Machine-learning estimates, not calculations

The iron–indium complex (Feᵢ–In_La) in rhombohedral perovskite lanthanum aluminate was studied in ML-estimated DFT-HSE06 (remark: shallow levels aren't counted), where its ε(4+/3+) − Ev equals 0.53 eV.